Estimates, from a fitted model

Columns: ML-estimated average atomic volume [Å³]; ML-estimated highest zone-center phonon frequency [cm⁻¹]; ML-estimated bulk modulus K [GPa]; ML-estimated formation enthalpy [eV/atom]
Na2RhFeF7 | 12.77 580 59 -2.45
Ba1 Pb1 S6 Si2 | 24.0 590 35.6 -1.15
Cu2 Lu1 O10 Se1 W1 | 12.98 1000 83 -1.74
As3 Cr2 Nb2 | 15.98 320 124 -0.52
Ba2Nd2Al4O11 | 12.10 790 150 -3.56
GaSeBr0.5Cl0.5 | 27.3 370 20.5 -0.99
B1 Ge3 N3 O12 Sm6 | 13.82 1100 134 -2.79
C1 Li2 O4 Zn1 | 10.44 1500 56 -2.03
As1 Cl1 S2 Zn1 | 22.9 420 24.9 -0.68
Na10 P3 Zn1 | 24.3 260 25.2 -0.44
Cu1 P2 Rb2 S12 V2 | 24.0 640 19.9 -0.80
F6 I2 Ru1 | 18.50 620 14.6 -1.47
Yb4Zr3O9F6 [Cmcm] | 12.70 740 131 -3.93
SrCo2Ge1.9As0.1 | 17.78 300 70 -0.43
NaGeHO3 | 12.19 2000 43.7 -1.81
SrAs2Au4 | 20.7 170 72 -0.36
CoBrO2F4 | 14.23 800 21.3 -1.26
Al3 Cu1 K2 Se6 | 26.3 420 29.7 -1.19
K10Hf2CrSb2As6 | 32.6 300 21.8 -0.62
O7 Pd1 Pr4 | 14.81 590 131 -3.21
HHgCO3 | 12.57 2600 27.6 -1.07
K3Mo2F9 | 15.54 540 37.1 -2.88
LiBeAgF4 | 11.88 870 48.3 -2.74
Ga2 Hf1 O1 | 14.81 420 139 -1.40